Estimates, from a fitted model

# ML-estimated energy of formation [eV/atom]; ML-estimated mean atomic volume [Å³/atom]; ML-estimated Young's modulus [GPa]; ML-estimated melting point [K]
Ag4S3 is -0.11 19.89 34.9 867
CdH2 is 0.17 12.43 37.7 452
Zn2S3O8 is -1.50 13.49 50.0 765
PtBr2 is -0.32 27.1 22.6 677
K3GaH6 is -0.27 16.67 25.8 690
CuCo2S3.5Se0.5 is -0.49 15.30 115 1224
ScClO is -3.34 17.89 71 1757
HNO3 is -0.43 10.73 20.3 293
K2BaF6 is -2.84 17.09 32.5 772
SrSmSn2I8Cl5 is -1.22 38.1 17.7 616
MnV4 is -0.11 13.27 148 1787
LiH4Al(SO4)2 is -1.68 9.85 60 651
Cd3B2S6 (Pnnm) is -0.63 20.5 45.5 1056
Ta3Ga8 is -0.22 16.05 216 1505
Sc2Ru17 is -0.08 14.25 345 2161
Se3Si is -0.40 27.3 20.7 658
Rb2NaGdCl6 is -2.43 29.9 27.0 1005
KInHgO3 is -1.39 16.28 72 1238
CaPbO3 is -1.99 13.69 144 1709
LiNi is -0.05 11.74 90 995
NaZn (Fd-3m) is -0.02 23.1 23.2 549
CGaH2NaO5 is -1.71 10.15 68 890
BeAs2 is -0.25 19.03 121 1299